Approximate values from a learned model for real and hypothetical materials (not first-principles results)

We ran ML-HSE on a (21-1)-oriented Sn3S2Br2 surface (C2/m) (from the bulk band edges) and found that its ionization potential is 5.2 eV.

When a Cu_Be center in BeCN2 (I-42d) is calculated with ML-HSE (remark: further charges may be stable), the acceptor ionization energy (-/0) is 2.2 eV.